ML-r2SCAN+rVV10 with HSE06 band edges gives Se-site N in orthorhombic Ag1 Rb1 Se4 in P2_12_12_1, No. 19 (remark: further charges may be stable) an acceptor ionization energy (0/-) of 1.14 eV.

ML-r2SCAN with HSE06 band edges predicts that a Ga vacancy in monoclinic Ga2 Na2 Te3 in C2/m, No. 12 (remark: further charges may be stable) has an acceptor ionization energy (0/-) of 0.34 eV.

ML-DFT-HSE06 gives In-site Ru in tetragonal Ag1 Cd2 In1 S2 Te2 in P4_2/nnm, No. 134 (remark: further charges may be stable) an acceptor ionization energy (0/-) of 0.90 eV.

ML-r2SCAN+rVV10 with HSE06 band edges predicts that Al-site Fe in monoclinic Ag1 Al1 Cd1 Te3 in Cm, No. 8 (remark: further charges may be stable) has an acceptor ionization energy (0/-) of 0.42 eV.

ML-DD-RSH-CAM predicts that Mg-site Co in monoclinic Mg2 Se1 Te1 in Cm, No. 8 (remark: further charges may be stable) has an acceptor ionization energy (0/-) of 2.85 eV.

ML-DFT-HSE06 gives Ca-site Li in trigonal As4 Ca3 Cu2 Zn2 in P-3m1, No. 164 (remark: further charges may be stable) an acceptor ionization energy (0/-) of 0.02 eV.

ML-DFT-HSE06 gives Al-site Zn in tetragonal Ag1 Al1 Hg2 Te4 in I-42m, No. 121 (remark: further charges may be stable) an acceptor ionization energy (0/-) of 0.02 eV.

ML-r2SCAN+rVV10 with HSE06 band edges gives a Zn-on-Lu antisite in tetragonal Lu2 Te4 Zn1 in I-4, No. 82 (remark: further charges may be stable) an acceptor ionization energy (0/-) of 0.09 eV.